Surrogate-model predictions

[surrogate r2SCAN+rVV10] P6/mmm YGa2(10-11) on Pna21 ZnCl2(100) (remark: this method failed a lab check: work of separation): work of separation = 0.95 J/m²